ML estimates for materials that may not exist (not simulated directly).

Crystal	Symmetry	Method	Estimated band gap [eV]
monoclinic calcium pyroniobate	Cc	ML-hybrid DFT (HSE06)	4.31
triclinic Mn14H18N2Ni2O14	P-1	ML-hybrid DFT (HSE06)	2.75